Estimated by a model fitted to DFT

At the ML-r²SCAN+rVV10 level, the BaPdS2(010) (Cmcm)/CaGeN2(100) (I-42d) interface shows a work of separation of 1.19 J/m².